A fitted model's guesses for real and hypothetical materials (not simulated directly)

Compound	Symmetry	Method	Result
La₅O₁₀Se₂Cl₃	C2/m	ML-r2SCAN	estimated least direct gap 4.42 eV
Pd₃Ba₈P	R3̄m	ML-r2SCAN	cohesive energy with spin-orbit coupling 3.28 eV/atom